Machine-learning estimates, not calculations

Q: What does ML-predicted HSE06 give for N on the O sublattice with the Ti-on-Ge substitution as its nearest neighbour in tetragonal GeO2 (remark: shallow levels aren't counted)?
A: The E_C − ε(+3/0) is 3.23 eV.

Task: estimate the ML-estimated HSE06 result for a chromium atom at an interstitial site beside silicon at a hafnium site in polar orthorhombic HfO2.
Answer: fixed-charge binding energy for Si_Hf(0) + Cr_i(+2) → Si_Hf–Cr_i(+2) 1.43 eV

Task: estimate the surrogate HSE06 result for the Ba_Zr-Cd_Zr complex in HfZrO4 (Pc) (an ordered alloy) (remark: shallow levels aren't counted).
Answer: thermodynamic +1/0 level above the valence band 0.67 eV

Q: What does surrogate HSE06 give for a single Se atom replacing N and a single Na atom replacing Si on neighbouring sites in β-Si3N4?
A: The stabilization energy of the pair in Na_Si(+1) + Se_N(+1) → Na_Si–Se_N(+2) is 1.3 eV.

Q: What does surrogate HSE06 give for a beryllium atom occupying a silicon site next to fluorine on the oxygen site in zircon-type HfSiO4?
A: The binding energy for Be_Si(0) + F_O(+1) → Be_Si–F_O(+1) is 1.23 eV.

Q: What does surrogate HSE06 give for the nearest-neighbour pair of Zr substituting for Ga and Be at an interstitial site in β-Ga2O3 (remark: shallow levels aren't counted)?
A: The location of ε(+3/+1) above the valence band edge is 3.6 eV.

Q: What does estimated HSE06 give for substitutional Mn on the Ga sublattice paired with a C interstitial in wurtzite GaN (remark: shallow levels aren't counted)?
A: The +2/+1 charge-state transition energy above the VBM is 0.64 eV.

Q: What does ML-predicted HSE06 give for K at an interstitial site as a nearest neighbour of a single O interstitial in α-Al2O3?
A: The binding energy at E_F = the valence band's top is -0.16 eV.

Task: estimate the ML-HSE06 result for vacancy-mediated Cr diffusion in SiC (P63mc) (4H, on C's site, paired with a vacancy of C, charge -2).
Answer: energy barrier for diffusion (excluding formation) 4.32 eV

Q: What does ML-HSE06 give for an interstitial Mn atom with interstitial Na as its nearest neighbour in silicon (remark: shallow levels aren't counted)?
A: The transition level above valence band (+1/0) is 1.06 eV.

Q: What does ML-estimated HSE06 give for the first-neighbour pair formed by a single Ni atom replacing Si and P on the Si sublattice in SiGe, ordered as zinc blende (the real alloy is random) (remark: shallow levels aren't counted)?
A: The thermodynamic charge transition level (0/-1) from the valence band is 0.66 eV.

Task: estimate the surrogate HSE06 result for gallium replacing an oxygen atom paired with interstitial lithium in rhombohedral LaAlO3.
Answer: defect-pair binding energy for Ga_O(0) + Li_i(+1) → Ga_O–Li_i(+1) 0.36 eV

Task: estimate the ML-estimated HSE06 result for the Li_i defect next to a single Be atom replacing Mo in 2H-MoS2 (P63/mmc) (remark: shallow levels aren't counted).
Answer: energy of the -1/-2 transition below the conduction band bottom 0.73 eV

Task: estimate the estimated HSE06 result for a complex of niobium in place of one cerium atom and a V_O vacancy in ceria (CeO2).
Answer: pair binding energy (Nb_Ce(+1) + v_O(+2) → Nb_Ce–v_O(+3)) 0.31 eV

Q: What does ML-estimated HSE06 give for the F_O-P_O pair in α-quartz SiO2?
A: The defect-pair binding energy for F_O(+1) + P_O(+1) → F_O–P_O(+2) is -0.31 eV.

Task: estimate the surrogate HSE06 result for substitutional Li on the B sublattice paired with a Cr interstitial in hexagonal BN (remark: shallow levels aren't counted).
Answer: transition level above valence band (0/-1) 3.01 eV

Task: estimate the ML-predicted HSE06 result for substitutional lanthanum on the aluminum sublattice beside iron on the aluminum site in wurtzite AlN (remark: shallow levels aren't counted).
Answer: +1/0 transition level relative to the CBM (downward) 4.81 eV

Q: What does surrogate HSE06 give for Sc on Sr's site next to Si on Ti's site in tetragonal SrTiO3?
A: The binding energy of the +1 complex is -0.07 eV.

Q: What does ML-predicted HSE06 give for interstitial C next to interstitial Cr in zircon, ZrSiO4?
A: The neutral-state association energy is 2.35 eV.

Q: What does surrogate HSE06 give for substitutional bromine on the oxygen sublattice paired with hafnium on the titanium site in anatase TiO2 (I41/amd) (remark: shallow levels aren't counted)?
A: The distance of the +3/+1 level below the conduction band is 2.62 eV.

Q: What does estimated HSE06 give for the W-on-Ga substitution adjacent to the C_Ga substitutional defect in zinc-blende GaSb?
A: The binding energy (positive if they attract) (C_Ga(-1) + W_Ga(0) → C_Ga–W_Ga(-1)) is 0.38 eV.

Task: estimate the ML-estimated HSE06 result for C on Sn's site next to Mg on Sn's site in litharge-type SnO.
Answer: energy released by the reaction C_Sn(0) + Mg_Sn(0) → C_Sn–Mg_Sn(0) 0.77 eV

Q: What does ML-HSE06 give for an extra, interstitial O atom beside substitutional Ti on the La sublattice in hexagonal La2O3 (P-3m1)?
A: The binding energy for Ti_La(0) + O_i(-2) → Ti_La–O_i(-2) is 0.64 eV.

Task: estimate the ML-predicted HSE06 result for the C_O-Fe_Zr complex in monoclinic ZrO2 (P21/c).
Answer: binding energy with pair and constituents neutral 3.76 eV